# Values estimated by a neural network for known or invented materials (not calculations)

ML-DFT-r2SCAN run on Sr2Pd6GeTe [C2/m, no. 12] finished: ε2 at 0.5 eV excluding the intraband (Drude) term = 37.2
ML-DFT-r2SCAN run on Ta4Nb3Ni6 [R-3m, no. 166] finished: ε2 at 0.5 eV excluding the intraband (Drude) term = 137
ML-DFT-r2SCAN run on ZrCuZn4 [C2/m] finished: ε2 at 0.5 eV excluding the intraband (Drude) term = 57
ML-DFT-r2SCAN run on MoRh4Ir [Cmmm, no. 65] finished: ε2 at 0.5 eV excluding the intraband (Drude) term = 157
ML-DFT-r2SCAN run on Sr2YGa6Fe9 [Pm-3n, no. 223] finished: ε2 at 0.5 eV excluding the intraband (Drude) term = 61
ML-DFT-r2SCAN run on RhNi3Bi6 [Pmmn, no. 59] finished: ε2 at 0.5 eV excluding the intraband (Drude) term = 82
ML-DFT-r2SCAN run on Mg3RhAu2 [P4/mmm, no. 123] finished: ε2 at 0.5 eV excluding the intraband (Drude) term = 83
ML-DFT-r2SCAN run on V2Pd4Au [C2/m] finished: ε2 at 0.5 eV excluding the intraband (Drude) term = 76
ML-DFT-r2SCAN run on Ca3Ac12Pb3Se2S4 [C2/m, no. 12] finished: ε2 at 0.5 eV excluding the intraband (Drude) term = 37.1
ML-DFT-r2SCAN run on Mo2RuB2 [Pnnm] finished: ε2 at 0.5 eV excluding the intraband (Drude) term = 104
ML-DFT-r2SCAN run on Y6C2O2Cl [R-3m, no. 166] finished: ε2 at 0.5 eV excluding the intraband (Drude) term = 27.4
ML-r2SCAN+rVV10 run on La8Ge4SeS3 [Pbam] finished: ε2 at 0.5 eV excluding the intraband (Drude) term = 21.1